Calculated results with some random noise added

compound & space group & case & theory & remark & result \\
\hline
β-Si3N4 & P63/m & Al at a site normally held by Si and one Al atom in place of a host Si atom on neighbouring sites & approximate HSE06 & - & pair binding energy for a Fermi level at the conduction band's bottom -1.25 eV \\
4H-SiC & - & nearest-neighbour pair of P substituting for Si and the Si monovacancy & approximate HSE06 & P_Si–v_Si can rearrange into a lower defect; v_Si can rearrange into a lower defect & neutral binding energy 2.7 eV \\
silicon & - & Bi on Si's site next to interstitial Cl & approximate HSE06 & Bi_Si–Cl_i(+2) is lower with its parts further apart & binding energy (positive if they attract) (Bi_Si(+1) + Cl_i(+1) → Bi_Si–Cl_i(+2)) -0.87 eV \\
monoclinic ZrO2 & - & Ga-on-Zr substitution directly beside Ga on the Zr sublattice & approximate HSE06 & - & binding energy for all-neutral constituents 1.17 eV \\
θ-Al2O3 & C2/m & Hf-on-Al substitution directly beside an empty Al lattice site & approximate HSE06 & - & binding energy (attraction positive) for Hf_Al(+1) + v_Al(-1) → Hf_Al–v_Al(0) 0.85 eV \\
zinc-blende InP & F-43m & nearest-neighbour configuration of one N atom in place of a host P atom and one Sn atom in place of a host In atom & approximate HSE06 & - & binding energy for E_F pinned at the valence band's top 0.35 eV \\
hexagonal BN & - & complex of B at a N site and O on the N site & approximate HSE06 & - & binding energy of the +1 complex -0.18 eV \\
HfZrO4 & Pc & C on O's site next to a vacancy of O, an ordered alloy & approximate HSE06 & - & binding energy (attraction positive) for C_O(-2) + v_O(-2) → C_O–v_O(-4) 0.25 eV \\
litharge-type SnO & - & F occupying one O site paired with a single F atom replacing O at nearest-neighbour distance & approximate HSE06 & - & binding energy (positive if they attract) (Fermi level at the valence band's top) -0.5 eV \\
α-quartz SiO2 & P3221 & nearest-neighbor pair of a S_O substitution and P at a Si site & approximate HSE06 & - & energy lowering upon pairing, P_Si(+1) + S_O(0) → P_Si–S_O(+1) -0.05 eV \\
monoclinic HfO2 & - & nearest-neighbour pair of substitutional Lu on the Hf site and Ti substituting for Hf & approximate HSE06 & - & pair binding energy at total charge +2 0.29 eV \\
wurtzite GaN & P63mc & B_Ga-Zn_Ga complex & approximate HSE06 & - & binding energy (positive if they attract) (Fermi level at the conduction band's bottom) 0.45 eV \\